Machine-learning estimates, not calculations

Compound  Symmetry  System  Functional  Remark  Result
MgO  Fm-3m  Ga on the Mg site paired with Sc in place of one Mg atom  ML-estimated HSE06  -  pair binding energy (Ga_Mg(+1) + Sc_Mg(+1) → Ga_Mg–Sc_Mg(+2)) -0.41 eV
wurtzite AlN  P63mc  Hf_Al substitutional defect and the C_i defect side by side  ML-predicted HSE06  shallow levels aren't counted  ε(0/-1) − E_V 3.19 eV